Machine-learning estimates, not calculations

ScNi$_{2}$(111) [Fd-3m] with a TbTe(100) [Fm-3m] overlayer / ML-predicted r2SCAN+rVV10 / ideal work of separation 2.1 J/m2
RbLaSe$_{2}$(0001) [R-3m] with a ZrRu(100) [Pm-3m] overlayer / ML-predicted r2SCAN+rVV10 (remark: this method failed a lab check: work of separation) / ideal work of separation 0.4 J/m2